Estimates, from a fitted model

For each compound: ML-estimated linear expansion coefficient [10⁻⁶/K]; ML-estimated formation enthalpy [eV/at.]; ML-estimated thermal conductivity [W/(m K)]; ML-estimated Debye temperature [K]
SrAlKF₆ | 19.3 -3.9 2.11 371
La₂PdS₄ | 13.3 -1.9 1.52 288
TaEuO₄ | 6.4 -3.4 4.46 401
Zn3BN3 | 9.6 -0.43 6.9 431
TiFe₀.₉₈Ru₀.₀₂H₁.₉₄ | 12.3 -0.35 14.3 582
CsAlGe₂O₆ | 8.0 -2.4 2.59 391
Nb0.2Ta0.8B1.99 | 6.9 -0.68 66 670
FeGeP₃O₁₁ | 8.1 -2.2 3.93 523
Ba₂NiAs₂ | 17.2 -1.0 4.07 205
LiGaGe3O8 | 6.5 -2.1 3.50 468
Ga₀.₉Ni₁.₁ | 14.1 -0.41 25.5 377
Co₂PbC | 10.8 0.22 11.4 282
MnCo₁.₇₃Mg₀.₂₇O₄ | 10.8 -1.7 4.49 504
Ta₂S₃ | 9.8 -1.2 4.79 306
Li₁.₃₆Ni₀.₇₉N₀.₉C₀.₁ | 18.1 -0.40 13.8 454
Ca₆Fe₂C₆O₂₁ | 12.3 -2.4 2.70 500
FePtO₃ | 7.4 -1.1 9.3 404
LuHO₂ (Pnma) | 10.2 -2.9 4.01 375
Cu9.542Pd0.3978Ni0.0442Sn3.016 | 18.3 -0.08 58 299
Na2CuS2O12H8 | 18.7 -1.4 1.99 397
Hf₅₂.₃₈Ni₁.₆₂Os₁₇ | 7.1 -0.41 8.0 235
Cu2V6B | 9.1 -0.19 16.1 485
SrB2(SiS4)2 | 11.6 -1.0 1.53 328
Mn₂PO₄OH | 10.1 -2.2 2.60 453